ML estimates for known or invented materials.

strontium lead titanium oxide (Sr4Pb3TiO12) [P-1, triclinic] by ML-PBE0 (remark: without LO-TO splitting) => maximum zone-center phonon frequency (no LO-TO splitting) 695 cm⁻¹